ML-r2SCAN+U predicts that K2MnF6 (space group P-3) has a conduction-band effective mass along c of 10 m_0.
ML-r2SCAN+rVV10 gives C8H6Cl2CdN4 (space group Cmcm) a conduction-band effective mass along c of 2.4 m_0.
ML-r2SCAN+rVV10 predicts that CaNa2Br3F (space group Immm) has a conduction-band effective mass along c of 0.4 m_0.
ML-r2SCAN gives Y3O3N (space group R-3) a conduction-band effective mass along c of 0.7 m_0.
ML-r2SCAN+rVV10 gives P3N3Br3F3 (space group Pbam) a conduction-band effective mass along c of 1.1 m_0.
ML-r2SCAN predicts that ordered Mg0.25Zn0.75Te (space group P6_3) has a conduction-band effective mass along c of 0.15 m_0.
ML-r2SCAN predicts that AuAl2Ac9O18 (space group P2_1) has a conduction-band effective mass along c of 3 m_0.
ML-r2SCAN+U gives SrNi3(GeO3)4 (space group R32) a conduction-band effective mass along c of 0.4 m_0.
ML-r2SCAN+rVV10 predicts that GaAgTeS (space group I2_12_12_1) has a conduction-band effective mass along c of 0.14 m_0.
ML-r2SCAN+rVV10 predicts that RbAtCl2 (space group R-3m) has a conduction-band effective mass along c of 0.4 m_0.
ML-r2SCAN+U predicts that NiMg6NaO8 (space group I4/mmm) has a conduction-band effective mass along c of 3 m_0.
ML-r2SCAN gives Ba3CO3Br4 (space group Pnma) a conduction-band effective mass along c of 1.5 m_0.
ML-r2SCAN gives KCuHfO3 (space group Cmcm) a conduction-band effective mass along c of 1.1 m_0.
ML-r2SCAN+U predicts that MoK2F6 (space group P-3m1) has a conduction-band effective mass along c of 14 m_0.
ML-r2SCAN predicts that V2ScRb3Se8 (space group P-3m1) has a conduction-band effective mass along c of 4 m_0.
ML-r2SCAN+rVV10 predicts that Na2SnGeBr6 (space group R3) has a conduction-band effective mass along c of 0.9 m_0.